Surrogate-model predictions for possibly hypothetical materials (not first-principles results):

[ML-r2SCAN meta-GGA] TaZn22Co4Au(001) surface (P1): vacuum work function = 4.35 eV
[ML-r2SCAN on a learned potential's paths] MgBeIn6Si6O17 (C2), Si vacancy migration, ion charge: 2, path: the easiest: diffusion barrier = 1.97 eV
[ML-r2SCAN meta-GGA] Cs4UO2(GeO3)3 (P-1): estimated band gap = 2.58 eV
[ML-r2SCAN meta-GGA] Ru3Au (Fm-3m), (110) surface: vacuum work function = 4.85 eV
[ML-r2SCAN meta-GGA] Sc5TiC6 (C2/m), interchange of one Sc atom and one Ti atom, charge: 0: formation energy of a close antisite pair = -0.21 eV
[ML-r2SCAN with HSE06's shift] 81HfO2–19TiO2 glass (mol%) (remark: a learned potential made the glass; this method failed a lab check): estimated Tauc-plot optical bandgap = 4.32 eV
[ML-r2SCAN meta-GGA] TiSi3 (P21/m), interchange of one Ti atom and one Si atom, charge: 0: formation energy of a close antisite pair = 3.10 eV
[ML-r2SCAN+rVV10] Rb3LaTb2Te3Se3 (C2): valence-band hole effective mass = 0.65 m_e
[ML-r2SCAN meta-GGA] Os3Y on top of Al2O3, with 7 interfacial O atoms per nm² (remark: a learned potential made the glass): unrelaxed work of adhesion = 2.62 J/m2
[ML-HSE06 hybrid DFT] MgBi2O4 (Cmcm): optical permittivity ε_opt = 5.73
[ML-r2SCAN+rVV10] film of Ni(001) on AlN(10−10) (wurtzite type) (remark: this method failed a lab check): work of separation = 2.84 J/m2
[ML-HSE06 hybrid DFT] TaSbO5 (Cc): formation enthalpy = -2.09 eV/atom
[ML-r2SCAN meta-GGA] MgSi2B12 (Cmc21): shear modulus of elasticity = 144 GPa
[ML-r2SCAN+rVV10 with HSE06 band edges] VN(100)/ZnSnSb2(110) (remark: this method failed a lab check): n-type barrier height = 0.37 eV
[ML-r2SCAN meta-GGA] ErMoB4 (Pbam) (remark: 4f levels left out): estimated band gap = 0.17 eV
[ML-r2SCAN with HSE06 band edges] indium germanate (C2/c), O-site I (remark: further charges may be stable): trap level Et − Ev (0/-1) = 3.62 eV